Estimated by a model fitted to DFT

ML-estimated r2SCAN+rVV10 run on Pm3̄m Ti₃InN(111)/Fm3̄m CoSi₂(111) junction finished: work of separation W_sep = 3.58 J/m^2
ML-estimated r2SCAN+rVV10 run on P6̄m2 TaN(112̄0)/P6₃/mmc SrAgP(0001) junction (remark: this method failed a lab check: work of separation) finished: work of separation W_sep = 2.21 J/m^2
ML-estimated r2SCAN+rVV10 run on P4₂/mnm MoO₂(100)/I4/mcm W₅Si₃(110) junction finished: work of separation W_sep = 2.53 J/m^2
ML-estimated r2SCAN+rVV10 run on P6/mmm ScB₂(112̄0)/I4/mmm TiAl₃(112) junction finished: work of separation W_sep = 3.42 J/m^2
ML-estimated r2SCAN+rVV10 run on R3̄m CdCl₂(0001)/F4̄3m AlP(111)A junction finished: work of separation W_sep = 0.4 J/m^2
ML-estimated r2SCAN+rVV10 run on R3̄m KYS₂(101̄1)/R3̄m Ge₄As₂Te₇(0001) junction finished: work of separation W_sep = 0.23 J/m^2
ML-estimated r2SCAN+rVV10 run on Pnma Ru₄Si₃(010)/P3₁21 GeO₂(101̄0) junction (remark: this method failed a lab check: work of separation) finished: work of separation W_sep = 2.46 J/m^2
ML-estimated r2SCAN+rVV10 run on I4/mmm Pt₂Si(100)/Pm3̄m ZrIr₃(100) junction finished: work of separation W_sep = 4.1 J/m^2
ML-estimated r2SCAN+rVV10 run on Im3̄m V(100)/R3̄c Ti₂O₃(112̄0) junction finished: work of separation W_sep = 3.29 J/m^2
ML-estimated r2SCAN+rVV10 run on film of Co(0001) on PdSi(011) (remark: this method has passed no lab check, and failed one on pairs that react) finished: work of separation W_sep = 3.3 J/m^2
ML-estimated r2SCAN+rVV10 run on Pm3̄m RuAl(110)/R3̄m KTbS₂(0001) junction (remark: this method failed a lab check: work of separation) finished: work of separation W_sep = 0.38 J/m^2
ML-estimated r2SCAN+rVV10 run on P6₃/mmc NiAs(101̄0)/Immm Nb₃B₄(101) junction finished: work of separation W_sep = 2.83 J/m^2
ML-estimated r2SCAN+rVV10 run on film of Y(0001) on Hf-ended HfB₂(0001) (remark: this method has passed no lab check, and failed one on pairs that react) finished: work of separation W_sep = 3.15 J/m^2
ML-estimated r2SCAN+rVV10 run on P4/nmm TaMoN(001)/P2/c ZnWO₄(111) junction (remark: this method failed a lab check: work of separation) finished: work of separation W_sep = 1.2 J/m^2
ML-estimated r2SCAN+rVV10 run on P63/mcm Zr5Al3C(0001) on R-3m KNdS2(0001) (remark: this method failed a lab check: work of separation) finished: work of separation W_sep = 0.72 J/m^2
ML-estimated r2SCAN+rVV10 run on P-3m1 PtSe2(0001) on Cmcm ZrSi(001) finished: work of separation W_sep = 1.26 J/m^2
ML-estimated r2SCAN+rVV10 run on P3̄m1 La₂O₂Se(011̄1)/P4mm BaTiO₃(100) junction finished: work of separation W_sep = 1.46 J/m^2
ML-estimated r2SCAN+rVV10 run on Fm3̄m PtSn₂(111)/R32 Ni₃S₂(213̄1) junction finished: work of separation W_sep = 0.86 J/m^2
ML-estimated r2SCAN+rVV10 run on P4̄m2 InGaSb₂(100) [zincblende (110)]/F4̄3m YPtSb(100) junction finished: work of separation W_sep = 1.11 J/m^2
ML-estimated r2SCAN+rVV10 run on Fm-3m Cs2TeBr6(111) on Pnma GeSe(100) finished: work of separation W_sep = 0.24 J/m^2
ML-estimated r2SCAN+rVV10 run on P6₃/mmc Co(0001)/Fm3̄m GeTe(111) junction (remark: this method failed a lab check: work of separation) finished: work of separation W_sep = 1.43 J/m^2
ML-estimated r2SCAN+rVV10 run on P4/nmm ThOTe(001)/Pnma SrH₂(011) junction finished: work of separation W_sep = 0.33 J/m^2
ML-estimated r2SCAN+rVV10 run on Cmc2₁ BaMgF₄(010)/Pnma SrZrO₃(001) junction finished: work of separation W_sep = 0.98 J/m^2
ML-estimated r2SCAN+rVV10 run on Fm3̄m LuS(100)/Pm3̄m HfIr₃(100) junction finished: work of separation W_sep = 3.8 J/m^2
ML-estimated r2SCAN+rVV10 run on Fm-3m LaSb(100) on Fm-3m HfN(100) finished: work of separation W_sep = 1.42 J/m^2
ML-estimated r2SCAN+rVV10 run on Fd3̄m LuIr₂(100)/Pnma Ni₂Ge(100) junction finished: work of separation W_sep = 3.79 J/m^2
ML-estimated r2SCAN+rVV10 run on I4̄2d CuInTe₂(110)/Pm3̄m BaZrO₃(110) junction finished: work of separation W_sep = 0.97 J/m^2
ML-estimated r2SCAN+rVV10 run on P6₃/mmc Tc(101̄0)/F4̄3m BP(100) junction (remark: this method failed a lab check: work of separation) finished: work of separation W_sep = 4.56 J/m^2
ML-estimated r2SCAN+rVV10 run on Fm-3m Co(110) on Pm-3n Cr3Si(110) finished: work of separation W_sep = 6.02 J/m^2
ML-estimated r2SCAN+rVV10 run on C2/c LuNbO₄(010)/P4₂/nmc HfO₂(100) junction finished: work of separation W_sep = 1.14 J/m^2
ML-estimated r2SCAN+rVV10 run on Cmcm CaAg(010) on R3m NiS(10-11) finished: work of separation W_sep = 2.45 J/m^2
ML-estimated r2SCAN+rVV10 run on I4/mcm Ba₃SiO₅(112)/P2₁/m HfSe₃(101̄) junction finished: work of separation W_sep = 0.47 J/m^2